Properties predicted by machine learning for known or invented materials (not first-principles results)

crystal & symmetry & case & method & remark & result \\
\hline
monolayer MoSSe (Se side down) on VSe2 & - & - & ML-r²SCAN+rVV10 with HSE06 band edges & this method failed a lab check & Schottky barrier to the conduction band 1.45 eV \\
Co$_2$FeSi$_2$ & P4/mbm & - & ML-r2SCAN meta-GGA & - & predicted bandgap energy 0.00 eV \\
YScSiO$_5$ & C2/c & - & ML-r2SCAN meta-GGA & - & bulk modulus B 148 GPa \\
amorphous Sb57Y43 oxynitride with 37% N & - & - & an ML model of a learned potential & - & dens. 5.21 g cm⁻³ \\
triclinic CaSi$_2$O$_5$ & - & phosphorus atom occupying a silicon lattice site (P$_{\mathrm{Si}}$), growth conditions most conducive to defect formation & ML-r²SCAN with HSE06 band edges & further charges may be stable & formation energy for E$_F$ in the middle of the band gap 0.96 eV \\
lithium orthotantalate (Li$_3$TaO$_4$) & C2/m & (001) facet, from the bulk band edges & ML-HSE06 hybrid DFT & - & VBM depth below vacuum 7.06 eV \\
Mg2VN3 & Cmc21 & Sc on Mg's site & ML-HSE06 hybrid DFT & further charges may be stable & donor level (0/+1) above E$_v$ 2.53 eV \\
RaMn$_2$O$_3$ & Immm & - & ML-r²SCAN+U & - & effective mass of holes 1.80 m_0 \\